## GeH2F2 (P21)
ML-HSE results
estimated band gap: 6.2 eV